compound  space group  case  functional  remark  result
MoLa6O12  R-3, #148  -  ML-r2SCAN, quasi-harmonic to first order  -  r2SCAN-calculated average linear thermal expansivity at T = 300 K 10 ppm/K
KCaN  P4/nmm  -  ML-DFT-HSE06  -  predicted bandgap energy 2.1 eV
(1 1 0) Ga2ZnTa surface  Cmmm, #65  -  ML-DFT-PBEsol  -  electron work function 4.3 eV
film of Hf2Cu on GaP(001)  -  -  ML-r2SCAN with HSE06 band edges  this method failed a lab check  n-SBH 1.0 eV
Pnma PtGe(001) on P63/mmc LiNbO2(0001)  -  -  ML-r2SCAN+rVV10 with HSE06 band edges  this method failed a lab check  n-SBH 2.2 eV
Fr3GdNi3Se6  Pm  -  ML-r2SCAN+rVV10  without LO-TO splitting  highest optical phonon frequency at Γ 270 cm^-1
amorphous Zr0.9Ga0.1O0.78N0.78 on 4H-SiC  -  -  ML-r2SCAN with hybrid band edges  a learned potential made the glass; this method failed a lab check  conduction-edge offset (insulator relative to the semiconductor) -0.5 eV
hexagonal PbI2(0001) [4H polytype] grown on TaN(10-10) (P-6m2), fit 2  -  -  ML-r2SCAN+rVV10  this method failed a lab check  work of separation 0.3 J/m2
W2GdRbO8  C2/c, #15  neutral missing O atom (v_O), oxygen-rich environment  ML-DFT-r2SCAN  -  ΔEf 5.4 eV
a-Te75Ge14As11  -  -  ML-r2SCAN+D3  a learned potential made the glass  predicted band gap excluding tail states 0.9 eV
YTi2N3  Immm  -  ML-DFT-r2SCAN  -  ρ(300 K) 37 micro-ohm cm
(0 1 0) Hg7Sb32CrSe24 surface  P1, #1  -  ML-r2SCAN+rVV10  -  surface energy per unit area 0.3 J/m2